1. Ga0.75In0.25Sb/In0.5625Ga0.4375As0.8125Sb0.1875 heterojunction, strained to InAs0.5625P0.4375 (110): ML-HSE06+SOC (remark: this method failed a lab check) hole barrier from the first layer into the second 0.66 eV
2. MgSe/Ga0.375In0.625As heterojunction, strained to In0.375Al0.625As (001): ML-HSE06+SOC (remark: this method failed a lab check) hole barrier from the first layer into the second -1.87 eV
3. Cd0.0625Mg0.9375Se0.9375Te0.0625/Al0.6875Ga0.3125As0.1875P0.8125 heterojunction, strained to InP (110): ML-HSE06+SOC (remark: this method failed a lab check) hole barrier from the first layer into the second -1.15 eV
4. GaAs/In0.125Al0.75Ga0.125As0.75Sb0.25 heterojunction, strained to In0.75Al0.25As (110): ML-HSE06+SOC (remark: this method failed a lab check) hole barrier from the first layer into the second 0.24 eV
5. Al0.875In0.125Sb/In0.125Al0.875As0.25Sb0.75 heterojunction, strained to InAs (001): ML-HSE06+SOC (remark: this method failed a lab check) hole barrier from the first layer into the second 0.19 eV
6. ZnTe/InAs0.75Sb0.25 on CdTe(001): ML-HSE06+SOC (remark: this method failed a lab check) hole barrier from the first layer into the second -0.29 eV
7. Ga0.125Al0.875P/MgTe0.0625S0.9375 heterojunction, strained to GaP (110): ML-HSE06+SOC (remark: this method failed a lab check) hole barrier from the first layer into the second 0.82 eV
8. GaSb0.4375As0.5625/In0.75Ga0.25As0.5625Sb0.4375 heterojunction, strained to InAs (110): ML-HSE06+SOC (remark: this method failed a lab check) hole barrier from the first layer into the second 0.03 eV
9. Ge0.90625Si0.09375/Ge0.28125Si0.71875 heterojunction, strained to GaAs (001): ML-HSE06+SOC (remark: this method failed a lab check) hole barrier from the first layer into the second 0.38 eV
10. In0.8125Ga0.1875As0.6875P0.3125/GaSb0.625As0.375 heterojunction, strained to InP (001): ML-HSE06+SOC (remark: this method failed a lab check) hole barrier from the first layer into the second -0.58 eV
11. InP0.3125As0.6875/InP0.6875As0.3125 heterojunction, strained to In0.75Al0.25As (001): ML-HSE06+SOC (remark: this method failed a lab check) hole barrier from the first layer into the second 0.17 eV
12. AlP0.4375As0.5625/ZnS0.5Se0.25Te0.25 heterojunction, strained to GaAs (001): ML-HSE06+SOC (remark: this method failed a lab check) hole barrier from the first layer into the second 0.05 eV
13. In0.25Al0.125Ga0.625As/In0.125Al0.4375Ga0.4375As heterojunction, strained to GaAs (001): ML-HSE06+SOC (remark: this method failed a lab check) hole barrier from the first layer into the second 0.22 eV
14. Ga0.6875In0.3125As/Al0.4375In0.5625P heterojunction, strained to GaP (001): ML-HSE06+SOC (remark: this method failed a lab check) hole barrier from the first layer into the second 0.87 eV
15. Ga0.3125Al0.6875P/Al0.5In0.5As heterojunction, strained to InP (001): ML-HSE06+SOC (remark: this method failed a lab check) hole barrier from the first layer into the second -0.14 eV
16. GaSb0.1875As0.8125/AlAs heterojunction, strained to AlAs0.875Sb0.125 (110): ML-HSE06+SOC (remark: this method failed a lab check) hole barrier from the first layer into the second 0.79 eV
17. Hg0.25Zn0.75S0.6875Se0.1875Te0.125/AlSb0.125P0.875 heterojunction, strained to GaAs (001): ML-HSE06+SOC (remark: this method failed a lab check) hole barrier from the first layer into the second -0.34 eV
18. Si0.71875Ge0.28125/Si0.15625Ge0.84375 on Si0.21875Ge0.78125(110): ML-HSE06+SOC (remark: this method failed a lab check) hole barrier from the first layer into the second -0.37 eV
19. Ga0.875In0.125As/InP heterojunction, strained to GaP0.375Sb0.625 (110): ML-HSE06+SOC (remark: this method failed a lab check) hole barrier from the first layer into the second 0.51 eV
20. Al0.1875In0.8125As/AlSb0.1875As0.8125 heterojunction, strained to GaAs (001): ML-HSE06+SOC (remark: this method failed a lab check) hole barrier from the first layer into the second 0.34 eV
21. Al0.8125Ga0.1875P/Al0.25Ga0.75As0.4375P0.5625 on GaAs(001): ML-HSE06+SOC (remark: this method failed a lab check) hole barrier from the first layer into the second -0.48 eV
22. In0.125Ga0.875As0.8125P0.1875/In0.5625Ga0.4375P on GaAs(001): ML-HSE06+SOC (remark: this method failed a lab check) hole barrier from the first layer into the second 0.40 eV
23. In0.4375Al0.5625As/Al0.75Ga0.25As0.25Sb0.75 on In0.5625Ga0.4375As(001): ML-HSE06+SOC (remark: this method failed a lab check) hole barrier from the first layer into the second -0.65 eV
24. In0.75Al0.1875Ga0.0625As0.75Sb0.25/Al0.75Ga0.25As0.0625Sb0.9375 on GaSb(001): ML-HSE06+SOC (remark: this method failed a lab check) hole barrier from the first layer into the second -0.12 eV